Machine-learning estimates, not calculations

Crystal	Symmetry	System	Theory	Result
zinc-blende SiGe	-	first-neighbour pair formed by the Sb-on-Si substitution and Mn at a site normally held by Si, an ordered alloy	ML-estimated HSE06	stabilization energy of the pair in Mn_Si(-1) + Sb_Si(+1) → Mn_Si–Sb_Si(0) 0.36 eV
argutite (GeO2)	-	indium in place of one germanium atom paired with tin on the germanium site	estimated HSE06	binding energy with the Fermi level at the valence band's top -0.03 eV
cubic ZnTe	-	nearest-neighbour pair of C occupying one Te site and an interstitial K atom	ML-estimated HSE06	binding energy for E_F pinned at mid-gap 0.88 eV
GaSb-I	-	In in place of one Ga atom next to a Si atom occupying a Ga site	surrogate HSE06	binding energy (Fermi level at mid-gap) 0.02 eV
α-Al2O3	-	Sn on the Al sublattice in the first coordination shell of the C_i defect	ML-estimated HSE06	binding energy (positive if they attract) (Sn_Al(+1) + C_i(+1) → Sn_Al–C_i(+2)) -0.24 eV
bixbyite In2O3	-	Be at an In site paired with a Na_In substitution	ML-predicted HSE06	Fermi-level-dependent binding energy at mid-gap 0.95 eV
α-quartz SiO2	-	one Ga atom in place of a host O atom immediately neighbouring As substituting for O	ML-predicted HSE06	binding energy when E_F lies at the conduction band's bottom 0.08 eV
monoclinic HfO2	-	nearest-neighbour configuration of one Se atom in place of a host O atom and an extra Cu atom between lattice sites	estimated HSE06	charge-neutral pair binding energy 0.7 eV
beta-Si3N4	P63/m	Nb on Si's site next to Zr on Si's site	surrogate HSE06	binding energy of the complex formed via Nb_Si(0) + Zr_Si(0) → Nb_Si–Zr_Si(0) 0.41 eV
zinc-blende InP	-	complex of Lu replacing an In atom and a vacancy on the P site	ML-HSE06	binding energy (positive if they attract) (Fermi level at mid-gap) 0.24 eV
antiferrodistortive SrTiO3	-	nearest-neighbour configuration of Sn on the Sr sublattice and Zn substituting for Sr	ML-estimated HSE06	defect-pair binding energy for Sn_Sr(0) + Zn_Sr(0) → Sn_Sr–Zn_Sr(0) 0.18 eV
Si (silicon)	-	complex formed by a Li interstitial and a vanadium interstitial	ML-estimated HSE06	binding energy (positive if they attract) (between neutral defects) 0.65 eV
rock-salt MgO	-	substitutional Al on the Mg site with Sn substituting for Mg as its nearest neighbour	ML-HSE06	binding energy of the complex formed via Al_Mg(+1) + Sn_Mg(-1) + e⁻ → Al_Mg–Sn_Mg(-1) 0.89 eV
wurtzite ZnO	P63mc	C_O substitutional defect adjacent to substitutional Ag on the Zn site	estimated HSE06	complex binding energy, Ag_Zn(+1) + C_O(+2) → Ag_Zn–C_O(+3) 3.37 eV
β-Ga2O3	-	Li replacing a Ga atom beside In at a Ga site	ML-HSE06	neutral binding energy 0.08 eV
In0.5Ga0.5As, with In and Ga in alternate (001) planes (the real alloy is mostly random)	-	first-neighbour pair formed by a single B atom replacing In and substitutional Mo on the Ga site	surrogate HSE06	energy gain upon B_In(0) + Mo_Ga(+1) → B_In–Mo_Ga(+1) 0.05 eV